1. Ag(111) on a Mg-terminated KMgF3(001) substrate: ML-r2SCAN+rVV10 (remark: this method failed a lab check) interface separation energy 0.46 J m⁻²
2. Pt3Sn(111) on MoB(112) (α-MoB structure): ML-r2SCAN+rVV10 (remark: this method failed a lab check) interface separation energy 3.51 J m⁻²
3. Pt(001) on a CeO2(111) substrate: ML-r2SCAN+rVV10 (remark: this method failed a lab check) interface separation energy 1.59 J m⁻²
4. Au(111) on an AlN(10−10) substrate: ML-r2SCAN+rVV10 (remark: this method failed a lab check) interface separation energy 1.82 J m⁻²
5. TiN(001) on a LaOCl(001) substrate: ML-r2SCAN+rVV10 (remark: this method failed a lab check) interface separation energy 0.35 J m⁻²
6. Ba(110) on TiSi2(111) (C49 structure): ML-r2SCAN+rVV10 (remark: this method failed a lab check) interface separation energy 1.77 J m⁻²
7. Rh(111) on a MoSi2(001) substrate: ML-r2SCAN+rVV10 (remark: this method failed a lab check) interface separation energy 5.08 J m⁻²
8. Cu3Au(111) on a B-terminated Ta2B(001) substrate: ML-r2SCAN+rVV10 (remark: this method failed a lab check) interface separation energy 3.50 J m⁻²
9. CuZn(110) on a quartz-structured GeO2(0001) substrate: ML-r2SCAN+rVV10 (remark: this method failed a lab check) interface separation energy 0.34 J m⁻²
10. Rh(111) on Si-ended CoSi(111) (FeSi structure): ML-r2SCAN+rVV10 (remark: this method failed a lab check) interface separation energy 4.32 J m⁻²
11. Mo(110) on a LaScO3(100) substrate: ML-r2SCAN+rVV10 (remark: this method failed a lab check) interface separation energy 1.97 J m⁻²
12. Pt3Sn(111) on a Sn-terminated CaSnO3(010) substrate: ML-r2SCAN+rVV10 (remark: this method failed a lab check) interface separation energy 1.69 J m⁻²
13. Tl(0001) on a PdSi(011) substrate: ML-r2SCAN+rVV10 (remark: this method failed a lab check) interface separation energy 1.38 J m⁻²
14. Re(0001) on a LiYF4(112) substrate: ML-r2SCAN+rVV10 (remark: this method failed a lab check) interface separation energy 0.60 J m⁻²
15. Li(110) on a Hf-terminated HfB2(0001) substrate: ML-r2SCAN+rVV10 (remark: this method failed a lab check) interface separation energy 2.15 J m⁻²
16. Ti(0001) on a LiAlO2(100) substrate: ML-r2SCAN+rVV10 (remark: this method failed a lab check) interface separation energy 1.39 J m⁻²
17. Sb(0001) on a Ti2N(110) substrate: ML-r2SCAN+rVV10 (remark: this method failed a lab check) interface separation energy 2.35 J m⁻²
18. CuPd(110) on a corundum-structured Al2O3(01−12) substrate: ML-r2SCAN+rVV10 (remark: this method failed a lab check) interface separation energy 1.36 J m⁻²
19. Al(111) on a SrSnO3(001) substrate: ML-r2SCAN+rVV10 (remark: this method failed a lab check) interface separation energy 2.08 J m⁻²
20. Re(0001) on ScB2(10−11) (aluminium diboride structure): ML-r2SCAN+rVV10 (remark: this method failed a lab check) interface separation energy 3.99 J m⁻²
21. Au(111) on a Si-terminated Ti3SiC2(0001) substrate: ML-r2SCAN+rVV10 (remark: this method failed a lab check) interface separation energy 2.61 J m⁻²
22. Ni(111) on C(111) (diamond structure): ML-r2SCAN+rVV10 (remark: this method failed a lab check) interface separation energy 2.26 J m⁻²
23. Pt3Sn(111) on a ZnAl2O4(001) substrate: ML-r2SCAN+rVV10 (remark: this method failed a lab check) interface separation energy 0.93 J m⁻²
24. Rh(111) on SrF2(111) (fluorite structure): ML-r2SCAN+rVV10 (remark: this method failed a lab check) interface separation energy 0.58 J m⁻²
25. Ir(111) on a Ti-terminated Ti2SC(0001) substrate: ML-r2SCAN+rVV10 (remark: this method failed a lab check) interface separation energy 6.02 J m⁻²
26. Ba(110) on a Mo2B(101) substrate: ML-r2SCAN+rVV10 (remark: this method failed a lab check) interface separation energy 2.14 J m⁻²
27. K(110) on a MgF2(110) substrate: ML-r2SCAN+rVV10 (remark: this method failed a lab check) interface separation energy 0.44 J m⁻²
28. TiN(001) on a LaPO4(010) substrate: ML-r2SCAN+rVV10 (remark: this method failed a lab check) interface separation energy 0.66 J m⁻²
29. Zn(0001) on a NiGe(111) substrate: ML-r2SCAN+rVV10 (remark: this method failed a lab check) interface separation energy 1.65 J m⁻²
30. Au(001) on an AlF3(10−10) substrate: ML-r2SCAN+rVV10 (remark: this method failed a lab check) interface separation energy 0.21 J m⁻²
31. Cu(001) on a Ru-terminated RuSi(111) substrate: ML-r2SCAN+rVV10 (remark: this method failed a lab check) interface separation energy 3.16 J m⁻²
32. TiAl(101) on Sr-ended SrMoO3(001) (cubic perovskite structure): ML-r2SCAN+rVV10 (remark: this method failed a lab check) interface separation energy 1.40 J m⁻²